Estimates, from a fitted model

ML-estimated ionization potential [eV]
CuFSeZn: 5.53
As₂Cs₃H₉ [P-3m1, No. 164]: 4.50
ClNdS: 7.25
In₂MgN₆Si₂Sr: 5.23
As₄K₄Mg₃Rb₂: 2.62
Rh₀.₄Gd₁.₆O₃: 5.19
Cl₃CsZn [Pm-3m, No. 221]: 7.85
SiH₂.₈₅F₀.₁₅I: 6.77
Ti3N4: 4.63
CNO₂S₂Zr: 7.30
Mg₀.₃N₂Sb₁.₇: 5.14
Sr9Ca2S11: 5.36
STeZr: 5.69
Cs₂O₃Se: 5.15
As₃GaK₄Rb₂: 2.24
Cl₃H₆NSeSn: 6.19